Source of all values: a machine-learned model estimating the named method's output, not calculations or measurements. Some random noise has been added.

Our surrogate r2SCAN estimate of the segregation energy (best interface site versus semiconductor bulk, negative values favour pile-up) for an extra Ta atom between lattice sites at the interface between BaSi and Si(001) (remark: an idealized interface) is -1.3 eV.
The predicted best-site segregation energy (interface minus semiconductor interior) for interstitial Al at the interface of SiGe(001) with an overlayer of Sr5Ge3 (relaxed from COD 8101451) (remark: an idealized interface), using surrogate r2SCAN, is -2.46 eV.
Applied to an interstitial S atom at the Si(001) face beneath a layer of ScNiSi (remark: an idealized interface), surrogate r2SCAN gives the segregation energy as about -3.6 eV.
The interfacial dopant segregation energy for an extra Pd atom between lattice sites placed at the Ta5Si3-on-Ge(001) interface (remark: an idealized interface), according to surrogate r2SCAN, is -1.4 eV.
If you need the segregation energy per atom (most stable interface position minus a position inside the semiconductor) for the B interstitial sitting between the TiNi2Ga film and the SiGe(001) surface (remark: an idealized interface), surrogate r2SCAN gives about -3.55 eV.
The surrogate r2SCAN value of the bulk-to-interface transfer energy (dopant energy at the best interface site minus that in the semiconductor) for Pd at an interstitial site at an interface site in the Zr5Ge3 (Mn5Si3 type)/SiGe(001) stack (remark: an idealized interface) is about -2.0 eV.
